{"compound": "C13H13N3O2", "space_group": "P21", "method": "ML-r²SCAN+rVV10", "hole eff. mass [m0]": 9.3}
{"compound": "C13H14ClNO7S", "space_group": "P-1", "method": "ML-r²SCAN+rVV10", "hole eff. mass [m0]": 10.7}
{"compound": "Ba₄NaGe₂As₄P₇", "space_group": "P1̄", "method": "ML-r²SCAN, averaged at 300 K", "direction-averaged hole mass [m0]": 1.26}
{"compound": "Na₂IBr", "space_group": "R3̄m", "method": "ML-r²SCAN+rVV10", "hole eff. mass [m0]": 1.81}